Formula; Symmetry; Theory; Modulus of rigidity (G) [GPa]
HfPdPtAl; F-43m; ML-DFT (r2SCAN); 24.3